PtOsAl₄ in C2/m; ML-r²SCAN; interband contribution to ε2 at 0.5 eV 4.15
CaLaPd2 in Amm2; ML-r²SCAN; Debye characteristic temperature 208 K